Learned estimates of DFT results for possibly hypothetical materials:

Crystal; Space group; Functional; Imaginary part of the dielectric constant due to interband transitions at 1.5 eV
Sn6Cu4Mg2LaLi2; P-4m2, No. 115; ML-r2SCAN; 15.2